Rough figures, taken from calculations and perturbed at random.

The approximate r2SCAN+rVV10 with HSE06 band edges conduction offset (film less substrate) for a rhombohedral Al<sub>2</sub>O<sub>3</sub>(0001)/rhombohedral Bi<sub>2</sub>Se<sub>3</sub>(0001) heterostructure is about 6.12 eV.
The hole barrier for Sc on InGaP2(001) (remark: this method failed a lab check: a barrier's change between two contacts on one III–V crystal; this method failed a lab check: a barrier's change between two nitrides or other such compounds on Si or Ge), according to approximate r2SCAN with HSE06 band edges, is about 1.72 eV.
This section concerns the Y–H complex (Y<sub>Ge</sub>–H<sub>i</sub>) in hexagonal GeO<sub>2</sub> (remark: Y_Ge can rearrange into a lower defect), whose binding energy (positive if they attract) (Y_Ge(0) + H_i(+1) → Y_Ge–H_i(+1)) in approximate r²SCAN is 1.07 eV.
At the approximate HSE level, the migration barrier (within the (0 0 1) plane) for Pt<sub>i</sub> diffusion in hexagonal La<sub>2</sub>O<sub>3</sub> (#164, q=+2) is 2.3 eV.
Going by approximate HSE, the migration barrier (within the (0 0 1) plane) for Si<sub>i</sub> diffusion in bulk 2H-WS<sub>2</sub> (#194, q=0) should be 0.58 eV.
Approximate HSE binding energy (positive if they attract) (between neutral defects) for Mg on Zn's site next to a vacancy of Zn in InGaZnO4 (P2/m, an ordered alloy) (remark: the host may rearrange around Mg_Zn–v_Zn(0); the host may rearrange around v_Zn(0)): about 0.0 eV.
Based on approximate HSE, the binding energy (positive if they attract) (between neutral defects) for the B–C complex (B<sub>Ge</sub>–C<sub>Si</sub>) in zinc blende SiGe (#216, modeled as an ordered alloy) (remark: B_Ge–C_Si(-1) can rearrange into a lower defect; C_Si(0) can rearrange into a lower defect) is estimated at about -0.25 eV.
The approximate r2SCAN with HSE06 band edges value of the electron barrier for a Fe/GaN(000-1) Schottky contact (remark: this method failed its lab check) is about 0.39 eV.
As for vacancy-mediated Zr diffusion on the Al sublattice in θ-Al<sub>2</sub>O<sub>3</sub> (#12, q=-2), the upper bound on the migration barrier (in all three dimensions) with approximate r²SCAN comes out at 3.7 eV.
In the case of a CoSi/Si(001) Schottky contact (remark: this method failed its lab check), the electron barrier from approximate r2SCAN with HSE06 band edges is 0.78 eV.
With approximate HSE, the transition level below conduction band (0/-1) for the Ga–Ge complex (Ga<sub>Si</sub>–Ge<sub>Si</sub>) in α-quartz SiO<sub>2</sub> is about 6.17 eV.
